Surrogate-model predictions

monoclinic ZrO₂ (No. 14), Zn atom occupying a Zr lattice site complexed with a Zn atom occupying a Zr lattice site by ML-predicted HSE (remark: shallow levels aren't counted) → trap level E_t − E_v (-/2-) 1.43 eV
monoclinic HfO₂ (No. 14), interstitial Co atom complexed with a Nb atom occupying a Hf lattice site by ML-estimated HSE → E_bind for (Nb_Hf–Coᵢ)²⁺ formed from Nb_Hf⁺ + Coᵢ⁺ (energy cost of separating the pair) -0.09 eV
HfZrO4 (Pc), Ta on Hf's site next to interstitial Cu, an ordered alloy by surrogate HSE (remark: shallow levels aren't counted) → trap level E_t − E_v (0/-) 4.72 eV
wurtzite GaN, Na atom occupying a Ga lattice site complexed with a Ca atom occupying a Ga lattice site by estimated HSE → E_bind for (Ca_Ga–Na_Ga)⁺ formed from Ca_Ga⁰ + Na_Ga⁺ (energy cost of separating the pair) 1.01 eV
alpha-Al₂O₃, interstitial Fe atom complexed with a Mn atom occupying an Al lattice site by ML-HSE (remark: shallow levels aren't counted) → trap level E_t − E_v (0/-) 5.65 eV
α-quartz SiO₂, Zn atom occupying a Si lattice site complexed with a Li atom occupying a Si lattice site by estimated HSE (remark: shallow levels aren't counted) → trap depth E_c − E_t (0/-) 5.27 eV
cubic Y₂O₃ (No. 206), O vacancy complexed with a Mn atom occupying an Y lattice site by ML-predicted HSE → E_bind for neutral defects (energy cost of separating the pair) 2.65 eV
zincblende SiC, O atom occupying a C lattice site complexed with a Cl atom occupying a C lattice site by ML-HSE → E_bind for (Cl_C–O_C)⁵⁺ formed from Cl_C³⁺ + O_C²⁺ (energy cost of separating the pair) -2.24 eV
CaF2 (Fm-3m), Sn migration by the vacancy mechanism, fluorite-type, on Ca's site, paired with a vacancy of Ca, charge 0 by ML-estimated r²SCAN → migration barrier 2.4 eV